Machine-learning estimates, not calculations

hexagonal Co(10-11) on top of Ni3Si(110) by surrogate r2SCAN+rVV10 → work of separation 4.43 J/m²
hexagonal C(0001) on top of Zr3Al3C5(0001) by surrogate r2SCAN+rVV10 → work of separation 0.97 J/m²
CrB4(101) on top of Nb3Te(100) by surrogate r2SCAN+rVV10 → work of separation 4.29 J/m²
P42/mnm MoO2(100) on Fm-3m Li2O(111) by surrogate r2SCAN+rVV10 (remark: this method failed a lab check: work of separation) → work of separation 0.51 J/m²
Cu(100) on top of RuB2(001) by surrogate r2SCAN+rVV10 → work of separation 3.24 J/m²
Ni2B(110) on top of Be(0001) by surrogate r2SCAN+rVV10 → work of separation 4.43 J/m²
Mo3Ge(100) on top of Os(0001) by surrogate r2SCAN+rVV10 → work of separation 4.7 J/m²
α-W(111) on top of Nd2O2Se(0001) by surrogate r2SCAN+rVV10 (remark: this method failed a lab check: work of separation) → work of separation 2 J/m²
Ti5Se4(110) on top of Cr3C(010) by surrogate r2SCAN+rVV10 → work of separation 2.88 J/m²
LaSn3(110) on top of RuAl2(111) by surrogate r2SCAN+rVV10 (remark: this method failed a lab check: work of separation) → work of separation 1.88 J/m²
Pm-3m ScPt(110) on P6/mmm YCu5(11-21) by surrogate r2SCAN+rVV10 → work of separation 2.76 J/m²
Fm-3m Co2MnAl(100) on Pnnm OsSb2(010) by surrogate r2SCAN+rVV10 (remark: this method failed a lab check: work of separation) → work of separation 2.63 J/m²
Pd3Sn(110) on top of Pd4S(100) by surrogate r2SCAN+rVV10 → work of separation 3.08 J/m²
YSb(100) on top of Ag(111) by surrogate r2SCAN+rVV10 → work of separation 1.3 J/m²
Cu(100) on top of Ag2BaSnS4(001) by surrogate r2SCAN+rVV10 (remark: this method failed a lab check: work of separation) → work of separation 1.43 J/m²
Pa-3 PdAs2(111) on Pm-3m VTc(111) by surrogate r2SCAN+rVV10 → work of separation 4.19 J/m²
Ru(10-10) on top of KErTe2(10-14) by surrogate r2SCAN+rVV10 (remark: this method failed a lab check: work of separation) → work of separation 1.86 J/m²
CuS(0001) on top of LaCuO2(01-12) by surrogate r2SCAN+rVV10 (remark: this method failed a lab check: work of separation) → work of separation 0.86 J/m²
SrSnO3(010) on top of BaTe3(001) by surrogate r2SCAN+rVV10 → work of separation 0.44 J/m²
Ta2Ni(110) on top of Cr5B3(101) by surrogate r2SCAN+rVV10 → work of separation 5.81 J/m²
SiTe2(0001) on top of TeO2(110) by surrogate r2SCAN+rVV10 (remark: this method failed a lab check: work of separation) → work of separation 0.22 J/m²
I41/a CaMoO4(101) on Fm-3m BaSe(100) by surrogate r2SCAN+rVV10 → work of separation 0.71 J/m²
BaPd(111) on top of Nb3Si2(111) by surrogate r2SCAN+rVV10 → work of separation 2.14 J/m²
P4/mmm Sr2Nb5O9(001) on Fm-3m KF(100) by surrogate r2SCAN+rVV10 (remark: this method failed a lab check: work of separation) → work of separation 0.78 J/m²